InGeTe₂ (space group P2/m); ML-r2SCAN+rVV10; ΔHf -0.19 eV per atom
Al₂WO₅ (space group C2); ML-r2SCAN; ΔHf -2.76 eV per atom
ScRuRe (space group P-6m2); ML-r2SCAN; ΔHf -0.28 eV per atom
MgNi3Te3SO13 (space group Cmc21); ML-r2SCAN; ΔHf -1.42 eV per atom
Pr2MnZrO6 (space group P21/c); ML-r2SCAN+U; ΔHf -3.44 eV per atom
Sb2Te2Se (space group R-3m); ML-rev-vdW-DF2; ΔHf -0.18 eV per atom
In₃Ni₂SnO₉ (space group Pmmm); ML-r2SCAN; ΔHf -1.55 eV per atom
Sr2Ni3Cu9Bi7 (space group P-6); ML-r2SCAN; ΔHf -0.07 eV per atom
TmPdCu (space group I4mm); ML-r2SCAN; ΔHf -0.58 eV per atom
CsHg₂AlTe₄ (space group P3₁21); ML-r2SCAN; ΔHf -0.58 eV per atom
Zn₂ZrGeN₄ (space group Cm); ML-r2SCAN; ΔHf -0.62 eV per atom
CsNi₃FeO₈ (space group P1̄); ML-r2SCAN+U; ΔHf -1.14 eV per atom
Ca₂Si₂H₇ (space group P3̄); ML-r2SCAN; ΔHf -0.33 eV per atom
Rb₄PdS₄ (space group C2/m); ML-r2SCAN; ΔHf -0.98 eV per atom
RbSc₃Al₆O₁₄ (space group Cmc2₁); ML-r2SCAN+rVV10; ΔHf -3.41 eV per atom
MgGa₂O₂ (space group P3̄m1); ML-r2SCAN; ΔHf -1.71 eV per atom